Crystal	Symmetry	Method	Result
Sr2B2N3I	P21	ML-r²SCAN+rVV10 shifted to the HSE06 gap	predicted E_onset − Eg 0.47 eV
Mn3CoAg3F11	P3m1, No. 156	ML-r²SCAN+U+rVV10	maximum spin moment within an atomic sphere 4.2 μ_B
Mg5Cu9Ag10	P-31m, No. 162	ML-r2SCAN	speed of sound (longitudinal) 4.2 km s⁻¹
PdPt3Sb8	R-3, No. 148	ML-r2SCAN	atomic volume 23 Å^3/atom